To the reader: each result here is what a machine-learned model estimates the named functional would give, not a calculation or measurement. Some random noise has been added.

Note that the surrogate r2SCAN bulk-to-interface transfer energy (dopant energy at the best interface site minus that in the semiconductor) for the Zr_i defect at the interface between WNi4 and Si(110) (remark: an idealized interface) is about -3.8 eV.
Based on surrogate HSE06, the stepwise interstitial binding energy for the defect in Si (Fd-3m) made by adding the W interstitial to a cluster of four S substituted next to a vacancy (remark: all defects neutral) is estimated at 0.3 eV.
The energy of segregation (dopant at the optimal interface site minus dopant in the semiconductor) obtained with surrogate r2SCAN for the Pt_i defect at the buried interface of Ni3Sb-covered Si(001) (remark: an idealized interface) is -2.6 eV.
For a pair of adjacent defects in ZrSiO4 comprising an interstitial Zr atom and Re occupying one Zr site (remark: all defects neutral), the surrogate HSE06 pairwise binding energy is 5.76 eV.
Modelling Nb at an interstitial site at the junction of W and Si(111) (remark: an idealized interface) with surrogate r2SCAN, one finds that the dopant segregation energy (best interface site relative to the semiconductor interior, negative if the interface is preferred) is -2.1 eV.
Modelling the dopant-decorated vacancy Te3BiV in Ge with surrogate HSE06, one finds that the total association energy (energy released when the vacancy and all dopants come together, all species neutral) is 8.57 eV.
[surrogate r2SCAN] The relaxed adhesion energy (work per area to split the interface, minimized over which surface keeps the impurity) for Sn(100) on ZnWO4(010) (wolframite structure) with B impurities at 8.8e14 cm⁻² where the two meet (remark: not checked against measurements) is 0.4 J/m².
The surrogate r2SCAN result for the dopant segregation energy (positive if the dopant prefers the semiconductor interior to every interface site) of the In_Si substitutional defect sitting between the Hf film and the SiGe(001) surface (remark: an idealized interface) is -1.2 eV.
Checked the surrogate HSE06 pair binding strength (energy by which the neutral pair lies below its separate neutral constituents) for the Bi-on-Si substitution as a nearest neighbour of the Mn_i defect in Si and got about 0.46 eV.
Based on surrogate r2SCAN, the interfacial work of separation for Tl(0001) on PtSi(011) (MnP structure) with N impurities at 1.4e15 cm⁻² trapped beneath the film (remark: not checked against measurements) is estimated at 0.2 J/m2.
Using surrogate HSE06, we find that the neutral-pair binding energy for S on the Si sublattice and S occupying one Ge site in adjacent positions in the SiGe, ordered as zinc blende (the real alloy is random) lattice is about 1.98 eV.
The pair stabilization energy (energy saved by combining two neutral defects into a neutral complex) for the nearest-neighbour pair of one Sn atom in place of a host Ge atom and the Fe_i defect in Ge (Fd-3m), according to surrogate HSE06, is about 0.2 eV.
